Surrogate-model predictions for known or invented materials:

We ran ML-r²SCAN+U on CsMgHgAu₆ in Imma, orthorhombic and found that its bulk elastic modulus is 66 GPa.
We ran ML-HSE06 on a learned potential's paths on Bi migration by the vacancy mechanism in Mn4AlSnBi3 in Cm (path: the easiest) and found that its migration barrier is 0.77 eV.
We ran ML-DFT (r2SCAN) on SrRh3Si7 in R-3c and found that its E_form is -0.59 eV/atom.
We ran ML-DFT (r2SCAN) on MnCu₃Ag₈Sn₄ in Fm3̄m, cubic and found that its unscreened plasma frequency is 5.80 eV.
When TaIr on a Ge(001) substrate is calculated with ML-r²SCAN with HSE06 band edges (remark: this method failed a lab check), the n-type barrier height is 0.53 eV.
We ran ML-r²SCAN+rVV10 on a-C₀.₆₉H₀.₁₇Si₀.₁₄ (ρ = 2.089 g/cm³) (remark: a learned potential made the glass) and found that its Young's modulus of elasticity is 160 GPa.
We ran an ML model of a dielectric-dependent hybrid + spin-orbit coupling on the Bi₀.₅La₀.₅ScO₃/Na₀.₅K₀.₅NbO₃ heterojunction, (001) orientation, at the in-plane lattice constant of Ba₀.₅Sr₀.₅TiO₃ (remark: this method failed a lab check) and found that its valence-band offset (first layer minus the second layer) is 0.88 eV.
When TiTe₅ in Cm, monoclinic is calculated with ML-r²SCAN+rVV10, the predicted E_gap is 0.06 eV.